# Surrogate-model predictions for known or invented materials (not first-principles results)

amorphous HfO₂–crystalline V₃Mo interface, interfacial oxygen 4.5 nm⁻² by ML-DFT (r2SCAN) (remark: a learned potential made the glass; this method failed a lab check) → effective workfunction Φ_eff 3.94 eV
amorphous Al₂O₃–crystalline Mo₃NbC₄ interface by ML-DFT (r2SCAN) (remark: a learned potential made the glass; this method failed a lab check) → effective workfunction Φ_eff 4.18 eV
Au3Ga on amorphous ZrO2 by ML-DFT (r2SCAN) (remark: a learned potential made the glass; this method failed a lab check) → effective workfunction Φ_eff 4.30 eV
amorphous Al₂O₃–crystalline AlW interface by ML-DFT (r2SCAN) (remark: a learned potential made the glass; this method failed a lab check) → effective workfunction Φ_eff 3.88 eV
amorphous ZrO₂–Sb₃W interface, interfacial oxygen 4.5 nm⁻² by ML-DFT (r2SCAN) (remark: a learned potential made the glass; this method failed a lab check) → effective workfunction Φ_eff 4.76 eV
Ti3Fe on amorphous SiO2 by ML-DFT (r2SCAN) (remark: a learned potential made the glass; this method failed a lab check) → effective workfunction Φ_eff 3.69 eV
amorphous SiO₂–largely disordered Be₃Pt interface by ML-DFT (r2SCAN) (remark: a learned potential made the glass; this method failed a lab check) → effective workfunction Φ_eff 4.16 eV
amorphous Al₂O₃–crystalline IrAl interface, interfacial oxygen 7 nm⁻² by ML-DFT (r2SCAN) (remark: a learned potential made the glass; this method failed a lab check) → effective workfunction Φ_eff 4.86 eV
amorphous ZrO₂–Ti₃Ru interface, interfacial oxygen 7 nm⁻² by ML-DFT (r2SCAN) (remark: a learned potential made the glass; this method failed a lab check) → effective workfunction Φ_eff 3.68 eV
CrV on amorphous SiO2 by ML-DFT (r2SCAN) (remark: a learned potential made the glass; this method failed a lab check) → effective workfunction Φ_eff 3.95 eV
amorphous HfSiO₄–Al₃Zr interface by ML-DFT (r2SCAN) (remark: a learned potential made the glass; this method failed a lab check) → effective workfunction Φ_eff 3.88 eV
amorphous HfO₂–Ni₃Sn interface by ML-DFT (r2SCAN) (remark: a learned potential made the glass; this method failed a lab check) → effective workfunction Φ_eff 4.21 eV
amorphous SiO₂–crystalline HfNbN₂ interface by ML-DFT (r2SCAN) (remark: a learned potential made the glass; this method failed a lab check) → effective workfunction Φ_eff 4.70 eV
amorphous ZrO₂–crystalline SnC interface by ML-DFT (r2SCAN) (remark: a learned potential made the glass; this method failed a lab check) → effective workfunction Φ_eff 4.07 eV
amorphous HfO₂–Ni₃Sb interface by ML-DFT (r2SCAN) (remark: a learned potential made the glass; this method failed a lab check) → effective workfunction Φ_eff 4.32 eV
amorphous SiO₂–Pt₃Rh interface by ML-DFT (r2SCAN) (remark: a learned potential made the glass; this method failed a lab check) → effective workfunction Φ_eff 5.07 eV
amorphous ZrO₂–Ti₃Al interface, interfacial oxygen 7 nm⁻² by ML-DFT (r2SCAN) (remark: a learned potential made the glass; this method failed a lab check) → effective workfunction Φ_eff 3.70 eV
crystalline Ru3Ga on amorphous ZrO2 with 7 O/nm² between them by ML-DFT (r2SCAN) (remark: a learned potential made the glass; this method failed a lab check) → effective workfunction Φ_eff 5.23 eV
amorphous Al₂O₃–crystalline Hf₃WN₄ interface by ML-DFT (r2SCAN) (remark: a learned potential made the glass; this method failed a lab check) → effective workfunction Φ_eff 4.87 eV
amorphous ZrO₂–MnNb interface by ML-DFT (r2SCAN) (remark: a learned potential made the glass; this method failed a lab check) → effective workfunction Φ_eff 3.94 eV
amorphous HfO₂–crystalline Zn interface, interfacial oxygen 4.5 nm⁻² by ML-DFT (r2SCAN) (remark: a learned potential made the glass; this method failed a lab check) → effective workfunction Φ_eff 4.35 eV
amorphous Al₂O₃–Cu₃Ir interface by ML-DFT (r2SCAN) (remark: a learned potential made the glass; this method failed a lab check) → effective workfunction Φ_eff 4.25 eV
amorphous Al₂O₃–ZrPd interface by ML-DFT (r2SCAN) (remark: a learned potential made the glass; this method failed a lab check) → effective workfunction Φ_eff 3.89 eV
crystalline TiNbN2 on amorphous HfO2 by ML-DFT (r2SCAN) (remark: a learned potential made the glass; this method failed a lab check) → effective workfunction Φ_eff 3.67 eV
Mo3Be on amorphous ZrO2 by ML-DFT (r2SCAN) (remark: a learned potential made the glass; this method failed a lab check) → effective workfunction Φ_eff 4.02 eV
amorphous SiO₂–Sr₃Au interface by ML-DFT (r2SCAN) (remark: a learned potential made the glass; this method failed a lab check) → effective workfunction Φ_eff 2.89 eV
amorphous HfO₂–Ta₃Tc interface by ML-DFT (r2SCAN) (remark: a learned potential made the glass; this method failed a lab check) → effective workfunction Φ_eff 3.78 eV
amorphous ZrO₂–Ni₃Nb interface, interfacial oxygen 4.5 nm⁻² by ML-DFT (r2SCAN) (remark: a learned potential made the glass; this method failed a lab check) → effective workfunction Φ_eff 4.40 eV
amorphous ZrO₂–Mn₃Ga interface by ML-DFT (r2SCAN) (remark: a learned potential made the glass; this method failed a lab check) → effective workfunction Φ_eff 4.18 eV
FeLu on amorphous Al2O3 by ML-DFT (r2SCAN) (remark: a learned potential made the glass; this method failed a lab check) → effective workfunction Φ_eff 3.40 eV
amorphous HfO₂–Si₃Be interface by ML-DFT (r2SCAN) (remark: a learned potential made the glass; this method failed a lab check) → effective workfunction Φ_eff 3.57 eV
Cd3Cu on amorphous HfO2 by ML-DFT (r2SCAN) (remark: a learned potential made the glass; this method failed a lab check) → effective workfunction Φ_eff 3.88 eV